These calculated values have been blurred a little, so none is exact

Formula; Space group; System; Theory; Remark; Result
monoclinic HfO₂; P2₁/c; lutetium–copper complex (Lu(Hf)–Cuᵢ); approximate HSE06; -; association energy for neutral defects (positive = bound) 5.15 eV
hexagonal BN; -; magnesium–vacancy complex (Mg(B)–v(B)); approximate HSE06; "Mg_B–v_B(-1) has rearranged away from the named sites; Mg_B–v_B(-2) may not be converged; Mg_B–v_B can rearrange into a lower defect"; (1-/2-) CTL above the VBM 2.9 eV